At the ML-r2SCAN+U level, monoclinic UK₂IBr₅ (Cm, #8) shows a density of states effective mass for electrons of 10.1 m0.

At the ML-r2SCAN+rVV10 level, monoclinic C₁₁H₁₈F₃BrO₃ (P2₁, #4) shows a density of states effective mass for electrons of 8.3 m0.

At the ML-r2SCAN+rVV10 level, triclinic K₇Sb₅Te₂Se₉ (P1, #1) shows a density of states effective mass for electrons of 1.23 m0.

According to ML-r2SCAN+rVV10, Sr3AsCl3 (Pm-3m) has a density of states effective mass for electrons of 0.93 m0.

At the ML-r2SCAN+U level, Sr3Co2O5Cl2 (Imm2) shows a density of states effective mass for electrons of 6.2 m0.

According to ML-r2SCAN+rVV10, monoclinic Tm₆Ba₄Se₁₃ (P2₁/m, #11) has a density of states effective mass for electrons of 0.61 m0.

According to ML-r2SCAN+rVV10, GaSeI (P-42m) has a density of states effective mass for electrons of 0.28 m0.

According to ML-r2SCAN+U, Ac2CuFeO6 (R3) has a density of states effective mass for electrons of 1.53 m0.

At the ML-r2SCAN+rVV10 level, orthorhombic ThAl₂Br₆ (Pnnm, #58) shows a density of states effective mass for electrons of 18.6 m0.

According to ML-r2SCAN+rVV10, NaGaBr3 (P21/m) has a density of states effective mass for electrons of 1.74 m0.

At the ML-r2SCAN+U+rVV10 level, rhombohedral In₂MnGeCl₆ (R3̄, #148) shows a density of states effective mass for electrons of 1.03 m0.

According to ML-DFT (r2SCAN), monoclinic Sn₃O₄F₄ (P2/c, #13) has a density of states effective mass for electrons of 0.40 m0.